Estimated by a model fitted to DFT

film of In2Si2O7(010) on MgWO4(010) by ML-estimated r2SCAN+rVV10 → work of separation 0.87 J/m²
Ce(111)/B-ended AlB2(0001) interface by ML-estimated r2SCAN+rVV10 (remark: this method has passed no lab check, and failed one on pairs that react) → work of separation 3.95 J/m²
film of PdSi(111) on HfN(100) by ML-estimated r2SCAN+rVV10 → work of separation 2.2 J/m²
film of trigonal SiO2(10-11) on MgWO4(11-1) by ML-estimated r2SCAN+rVV10 → work of separation 1.8 J/m²